Estimated by a model fitted to DFT

ceria (CeO2) (Fm-3m), one Ta atom in place of a host Ce atom in the first coordination shell of a single F interstitial | surrogate HSE06 (remark: shallow levels aren't counted) | +2/+1 ionization level above the VBM 0.53 eV
wurtzite AlN, phosphorus substituting for nitrogen next to an extra, interstitial manganese atom | ML-predicted HSE06 (remark: shallow levels aren't counted) | transition level for 0/-1 relative to the VBM 5.46 eV
ZrSiO4 (I41/amd), F substituting for O immediately neighbouring the Sr_Zr substitutional defect | estimated HSE06 (remark: shallow levels aren't counted) | thermodynamic -1/-3 level above the valence band 6.1 eV
4H-SiC, nearest-neighbor pair of Sn in place of one Si atom and Si at a C site | surrogate HSE06 (remark: shallow levels aren't counted) | +1/0 level, VBM-referenced 0.58 eV
θ-Al2O3, C on Al's site next to Ga on Al's site | surrogate HSE06 (remark: shallow levels aren't counted) | ε(+1/0) referenced to the valence band edge 4.62 eV
quartz-type GeO2, nearest-neighbour pair of Mg substituting for Ge and Te at a site normally held by O | ML-HSE06 (remark: shallow levels aren't counted) | (-1/-2) level measured from the valence band maximum 4.19 eV
rutile SnO2 (P42/mnm), nearest-neighbor pair of Sc in place of one Sn atom and a Nb_Sn substitution | ML-estimated HSE06 (remark: shallow levels aren't counted) | position of the +1/0 level above the VBM 0.42 eV
zinc-blende GaSb, Ti_Ga-C_i complex | ML-predicted HSE06 (remark: shallow levels aren't counted) | +1/-1 level, VBM-referenced 0.36 eV
baddeleyite-type HfO2, Hf interstitial and interstitial Cu side by side | ML-estimated HSE06 (remark: shallow levels aren't counted) | thermodynamic charge transition level (-1/-2) from the valence band 5.48 eV
cuprite Cu2O, 1NN complex of the Si-on-O substitution with an extra H atom between lattice sites | ML-HSE06 (remark: shallow levels aren't counted) | 0/-1 thermodynamic level (from VBM) 1.42 eV
monoclinic ZrO2, Na_Zr substitution next to S at an O site | surrogate HSE06 (remark: shallow levels aren't counted) | location of ε(-1/-3) above the valence band edge 2.76 eV
sinoite (Si2N2O), first-neighbour pair formed by a single Re atom replacing Si and substitutional F on the N site | ML-HSE06 (remark: shallow levels aren't counted) | ε(+4/+3) above the valence band maximum 0.17 eV